rhombohedral K6OsO6 (R-3, rhombohedral) by ML-r2SCAN meta-GGA -> average electron effective mass 12.8 m₀
triclinic Na2Cu2GeMo3F28 (P1, triclinic) by ML-r2SCAN+U -> average electron effective mass 34 m₀
monoclinic SnCdF2Br2 (C2/m, monoclinic) by ML-r2SCAN+rVV10 -> average electron effective mass 0.64 m₀
C15H14O6 (P21) by ML-r2SCAN+rVV10 -> average electron effective mass 9.6 m₀
rhombohedral TePH19C8NO3 (R3, rhombohedral) by ML-r2SCAN+rVV10 -> average electron effective mass 5.8 m₀
tetragonal Ba2BeZr2O7 (I4/mmm, tetragonal) by ML-r2SCAN meta-GGA -> average electron effective mass 0.68 m₀
hexagonal Ca5MgSn2O10 (P63/mmc, hexagonal) by ML-r2SCAN, without spin-orbit coupling, over all directions -> average electron effective mass 0.45 m₀
tetragonal NaBiPd2F8 (I422, tetragonal) by ML-r2SCAN meta-GGA -> average electron effective mass 2.8 m₀
orthorhombic KHF2 (potassium hydrogen fluoride) (Pnnm, orthorhombic) by ML-r2SCAN meta-GGA -> average electron effective mass 0.57 m₀
rhombohedral Sb2S3 (antimony(III) sulfide) (R-3m, rhombohedral) by ML-HSE06 with spin-orbit coupling where it matters -> average electron effective mass 0.231 m₀
monoclinic C8H8INO (P21/c, monoclinic) by ML-r2SCAN+rVV10 -> average electron effective mass 4.7 m₀
monoclinic CrWF7 (C2/c, monoclinic) by ML-r2SCAN+U -> average electron effective mass 4.5 m₀